Formula & Space group & System & Theory & Remark & Result \\
\hline
amorphous As76Ta20Sc4 oxynitride with 37% N & - & - & ML-HSE06 & a learned potential made the glass & predicted E$_g$ including tail states 3.02 eV \\
quadruple perovskite Fe$_4$Cu$_3$GdO$_{12}$ & - & - & ML-PBEsol+U & - & ε$_{inf}$ 12.7 \\
SnPb$_4$F$_{10}$ & R$\bar{3}$m, #166 & Sn–Pb exchange defect, charge: 0 & ML-r2SCAN & - & energy cost of swapping two nearby atoms 0.15 eV \\
barite (BaSO$_4$) & - & $\mathrm{I_{O}}$ defect & ML-r2SCAN with HSE06 band edges & further charges may be stable & E(0/−1) - E$_{VBM}$ 4.09 eV \\